Within ML-DD-RSH-CAM, Se vacancy in AgGa2AsSe2 (space group I-4m2) (remark: further charges may be stable) is found to have a (-/0) thermodynamic transition level above the valence band edge of 0.9 eV.
A Zn_Cu center in BaCu2GeS4 (space group P3121, No. 152) was studied in ML-r2SCAN with HSE06 band edges (remark: further charges may be stable), where its (-/0) thermodynamic transition level above the valence band edge equals 2.0 eV.